Estimates for ideal, clean interfaces

formula & functional & work of separation W$_{sep}$ [J m⁻²] \\
\hline
NaCl-type PaAs (100)/pyrite-type PdAs$_{2}$ (110) interface & surrogate r2SCAN+rVV10 & 1.79 \\
tetragonal Ga$_{2}$AsP (100) [zincblende (110)]/ilmenite-type CaSnO$_{3}$ (01$\bar{1}$2) interface & surrogate r2SCAN+rVV10 & 1.24 \\